Estimates for ideal, clean interfaces

formula & functional & work per unit area to separate the interface into two free surfaces [J m-2] \\
\hline
LaCuO$_{3}$ (01$\bar{1}$2) covered by Mo$_{2}$B (001) & ML-estimated r²SCAN+rVV10 & 6.87 \\
P4/nmm BiOBr(001) on Pa-3 PtP2(110) & ML-estimated r²SCAN+rVV10 & 0.36 \\